Crystal; Space group; Method; Remark; Result
Al2WO6 (aluminum tungsten oxide); Pnma, no. 62; ML-r2SCAN; -; shear modulus of elasticity 108 GPa
Al0.125Ga0.875As0.4375Sb0.5625/GaAs0.6875Sb0.3125 heterojunction, (001) orientation, at the in-plane lattice constant of InP; -; ML-HSE06 + spin-orbit coupling; this method failed a lab check; CBO (GaAs0.6875Sb0.3125 − Al0.125Ga0.875As0.4375Sb0.5625) -0.29 eV
BaSe (barium selenide); Fm-3m, no. 225; ML-HSE06, on the structure from r2SCAN; -; high-frequency dielectric constant (HSE06) 4.64
NbIr on AlGaAs2(110); -; ML-r2SCAN with HSE06 band edges; this method failed a lab check; φBn 0.77 eV